Machine-learning estimates, not calculations

Task: estimate the estimated HSE result for a N–Sn defect pair (N_{i}–Sn_{Si}) in 4H-silicon carbide.
Answer: binding energy E_b (p-type limit, E_F = E_v, positive if bound) -0.07 eV

Q: What does estimated HSE give for a Na–C defect pair (NaHf–CO) in monoclinic HZO [Pc] (ordered mixed crystal) (remark: shallow levels aren't counted)?
A: The E_c − ε(3-/-) is 1.81 eV.

Task: estimate the ML-HSE result for migration of the As_{O}–V_{O} pair in hexagonal beryllium oxide [P6_3mc] (wurtzite, 3+ charge state).
Answer: migration barrier 3.02 eV

Task: estimate the surrogate r²SCAN result for Y migration by the interstitial mechanism in Al2O3 [R-3c] (corundum, charge +3).
Answer: migration barrier 3.82 eV

Q: What does estimated HSE give for a Ni–N defect pair (Ni_{i}–N_{O}) in rhombohedral lanthanum aluminate [R-3c] (remark: shallow levels aren't counted)?
A: The ε(5+/7+) − E_v is 0.35 eV.

Task: estimate the surrogate HSE result for Al on In's site next to Mo on In's site in bixbyite In2O3 [Ia-3].
Answer: binding energy E_b ((Al_{In}-Mo_{In}) (q = +2) from Al_{In} (q = 0) + Mo_{In} (q = +2), positive if bound) 0.13 eV

Task: estimate the ML-predicted HSE result for a Pt–As defect pair (PtC–AsC) in cubic carbon [Fd-3m] (remark: shallow levels aren't counted).
Answer: ε(+/2+) − E_v 0.12 eV

Task: estimate the estimated HSE result for a Mo–Be defect pair (MoHf–BeHf) in m-hafnium oxide.
Answer: binding energy E_b ((Be_{Hf}-Mo_{Hf}) (q = +2) from Be_{Hf} (q = 0) + Mo_{Hf} (q = +2), positive if bound) 0.51 eV

Task: estimate the ML-predicted HSE result for a F–vacancy defect pair (F_{i}–V_{N}) in wurtzite gallium nitride [P6_3mc].
Answer: binding energy E_b (neutral defects, positive if bound) 4.13 eV

Q: What does estimated HSE give for a Ni–Be defect pair (Ni_{i}–Be_{Si}) in silicon-I?
A: The binding energy E_b ((Be_{Si}-Ni_{i}) (q = -2) from Be_{Si} (q = -2) + Ni_{i} (q = 0), positive if bound) is 0.24 eV.

Q: What does estimated HSE give for Ta on Ga's site next to interstitial N in zinc-blende GaP [F-43m] (remark: shallow levels aren't counted)?
A: The E_c − ε(0/+) is 0.96 eV.

Q: What does ML-predicted HSE give for a Na–C defect pair (NaGe–CO) in alpha-quartz germanium dioxide [P3_121]?
A: The binding energy E_b (Fermi level at the host's own trapped hole's level, positive if bound) is 6.31 eV.

Q: What does estimated HSE give for F on O's site next to W on Zr's site in monoclinic ZrO2 [P21/c] (remark: shallow levels aren't counted)?
A: The ε(+/2+) − E_v is 3.28 eV.

Q: What does surrogate HSE give for a Nb–Al defect pair (NbB–AlB) in h-boron nitride?
A: The binding energy E_b ((Al_{B}-Nb_{B}) (q = -1) from Al_{B} (q = 0) + Nb_{B} (q = -1), positive if bound) is 1.03 eV.

Q: What does ML-estimated HSE give for Ba diffusing interstitially in cubic magnesium oxide [Fm-3m] (rock-salt, 2+ charge state)?
A: The migration barrier is 2.36 eV.

Q: What does ML-HSE give for a Zn–Hf defect pair (ZnLa–HfLa) in hexagonal lanthanum oxide [P-3m1]?
A: The binding energy E_b ((Hf_{La}-Zn_{La}) (q = 0) from Hf_{La} (q = +1) + Zn_{La} (q = -1), positive if bound) is 0.47 eV.

Task: estimate the ML-estimated HSE result for a W–Mg defect pair (WTi–MgTi) in antiferrodistortive strontium titanate (remark: shallow levels aren't counted).
Answer: ε(0/2+) − E_v 0.64 eV

Q: What does ML-HSE give for a Cr–Nb defect pair (Cr_{i}–Nb_{Mo}) in molybdenite (molybdenum disulfide) [P6_3/mmc] (remark: shallow levels aren't counted)?
A: The ε(0/+) − E_v is 1.19 eV.

Task: estimate the ML-HSE result for Be on Si's site next to a vacancy of Si in β-Si3N4 [P63/m] (remark: shallow levels aren't counted).
Answer: ε(-/0) − E_v 1.27 eV

Q: What does estimated r²SCAN give for Ge migration by the interstitial mechanism in ZnSe [F-43m] (zinc-blende, charge -2)?
A: The migration barrier is 0.95 eV.

Q: What does ML-predicted HSE give for C on Hf's site next to Lu on Hf's site in HfSiO4 [I41/amd]?
A: The binding energy E_b ((C_{Hf}-Lu_{Hf}) (q = 0) from C_{Hf} (q = +1) + Lu_{Hf} (q = -1), positive if bound) is 0.69 eV.

Task: estimate the ML-predicted HSE result for a Sr–Sc defect pair (SrAl–ScAl) in 2H-aluminum nitride.
Answer: binding energy E_b (E_F = E_v + E_g/2, positive if bound) 0 eV

Task: estimate the ML-estimated HSE result for a Ni–Ni defect pair (Ni_{i}–Ni_{i}) in tetragonal rutile tin dioxide.
Answer: binding energy E_b (n-type limit, E_F = E_c, positive if bound) 0.49 eV

Task: estimate the estimated r²SCAN result for Co diffusing interstitially in tetragonal titanium dioxide [I4_1/amd] (anatase, 2+ charge state).
Answer: migration barrier 0.78 eV

Task: estimate the ML-HSE result for a Sc–N defect pair (ScGe–NSi) in zinc-blende SiGe (ordered mixed crystal) (remark: shallow levels aren't counted).
Answer: ε(2-/-) − E_v 1.05 eV

Q: What does ML-r²SCAN give for Fe diffusing interstitially in monoclinic IGZO [P2/m] (ordered crystalline, neutral charge state)?
A: The migration barrier is 0.52 eV.

Q: What does surrogate HSE give for a Ni–P defect pair (Ni_{i}–P_{Cu}) in cuprite (cuprous oxide)?
A: The binding energy E_b ((P_{Cu}-Ni_{i}) (q = +1) from P_{Cu} (q = +1) + Ni_{i} (q = 0), positive if bound) is 0.6 eV.

Q: What does estimated HSE give for a vacancy–Zr defect pair (VGa–ZrIn) in CuAu-I ordered InGaAs2 [P-4m2] (ordered mixed crystal) (remark: shallow levels aren't counted)?
A: The ε(-/0) − E_v is 0.07 eV.

Task: estimate the ML-HSE result for a La–C defect pair (LaGa–CGa) in β-gallium oxide [C2/m].
Answer: binding energy E_b (neutral defects, positive if bound) 0.7 eV

Task: estimate the ML-estimated HSE result for a N–F defect pair (N_{i}–F_{i}) in 2H-tungsten disulfide (remark: shallow levels aren't counted).
Answer: ε(2-/-) − E_v 1.36 eV

Q: What does ML-HSE give for a Zr–Mo defect pair (ZrGa–MoGa) in zinc-blende gallium antimonide?
A: The binding energy E_b (neutral defects, positive if bound) is 0.46 eV.